Properties predicted by machine learning for possibly hypothetical materials.

Formula & Theory & Remark & Separation work [J/m^2] \\
\hline
TeO2 (101) on top of Au (111) & ML-r²SCAN+rVV10 & this method failed a lab check & 0.65 \\
P6/mmm LaZn5(0001) on P63/m Si3N4(0001) & ML-r²SCAN+rVV10 & this method failed a lab check & 2.84 \\
P-3m1 SnSe2(0001) on Pnma Sb2Se3(101), fit 3 & ML-r²SCAN+rVV10 & this method failed a lab check & 0.19 \\
MgO (100) on top of BaCu2S2 (001) & ML-r²SCAN+rVV10 & this method failed a lab check & 0.79 \\
VP (10-10) on top of BaS (100) & ML-r²SCAN+rVV10 & this method failed a lab check & 0.47 \\
BaSrTi2O6 (110) [perovskite (100)] on top of hexagonal GaN (10-10) & ML-r²SCAN+rVV10 & this method failed a lab check & 1.85 \\
NaF (100) on top of TlF (100) & ML-r²SCAN+rVV10 & this method failed a lab check & 0.23 \\
Ir (110) on top of CdCN2 (01-12) & ML-r²SCAN+rVV10 & this method failed a lab check & 1.80 \\
I4/mcm Hf2Ge(211) on I-42d AgInSe2(103) & ML-r²SCAN+rVV10 & this method failed a lab check & 2.15 \\
Ni (110) on top of BaZnF4 (010) & ML-r²SCAN+rVV10 & this method failed a lab check & 0.80 \\
P-3m1 MgI2(0001) on Pnma NiSi(011) & ML-r²SCAN+rVV10 & this method failed a lab check & 0.32 \\
Cu2GeS3 (010) on top of B6As (10-11) & ML-r²SCAN+rVV10 & this method failed a lab check & 2.34 \\
SrGd2O4 (001) on top of Ge (110) & ML-r²SCAN+rVV10 & this method failed a lab check & 1.06 \\
RbF (100) on top of Ag2SiO3 (010), fit 2 & ML-r²SCAN+rVV10 & this method failed a lab check & 0.65 \\
Ni3Se2 (10-11) on top of PbBrF (001) & ML-r²SCAN+rVV10 & this method failed a lab check & 0.35 \\
Na (110) on top of BaSnO3 (110) & ML-r²SCAN+rVV10 & this method failed a lab check & 1.57 \\
SnS2 (0001) on top of BaCO3 (100) & ML-r²SCAN+rVV10 & this method failed a lab check & 0.25 \\
ZrN (100) on top of Mg3P2O8 (011) & ML-r²SCAN+rVV10 & this method failed a lab check & 0.69 \\
P4/mbm Nb3Si2(100) on P42/nmc ZrO2(001) & ML-r²SCAN+rVV10 & this method failed a lab check & 2.00 \\
Hf (0001) on top of Na2Se (111) & ML-r²SCAN+rVV10 & this method failed a lab check & 0.66 \\
Pnma Sr2Sn(100) on Pnma Ba3GeO(010) & ML-r²SCAN+rVV10 & this method failed a lab check & 1.07 \\
hexagonal BN (0001) on top of RhTe (10-10) & ML-r²SCAN+rVV10 & this method failed a lab check & 0.30 \\
Pnma CaTiO3(100) on Fm-3m Au(110), fit 4 & ML-r²SCAN+rVV10 & this method failed a lab check & 0.91 \\
Fm-3m Al(111) on I4/mcm CuAl2(101) & ML-r²SCAN+rVV10 & this method failed a lab check & 2.06 \\
MoN (10-10) on top of TmAu (110) & ML-r²SCAN+rVV10 & this method failed a lab check & 3.10 \\
LaOCl (001) on top of Zn2PN3 (100) & ML-r²SCAN+rVV10 & this method failed a lab check & 0.46 \\
P4/nmm Bi2OS2(001) on I4mm BaSrTi2O6(100) [perovskite (110)] & ML-r²SCAN+rVV10 & this method failed a lab check & 0.68 \\
Li (110) on top of LuMg (100) & ML-r²SCAN+rVV10 & this method failed a lab check & 1.38 \\
Si (111) on top of Ba2ZnO3 (001), fit 3 & ML-r²SCAN+rVV10 & this method failed a lab check & 1.72 \\
SiO2 (100) [I-42d] on top of NbRu (101) & ML-r²SCAN+rVV10 & this method failed a lab check & 2.99 \\
MgGeAs2 (001) on top of AlInP2 (100) [zincblende (110)] & ML-r²SCAN+rVV10 & this method failed a lab check & 1.34 \\
P63/mmc Ti3SiC2(10-12) on R3m BaTiO3(11-20) & ML-r²SCAN+rVV10 & this method failed a lab check & 1.94 \\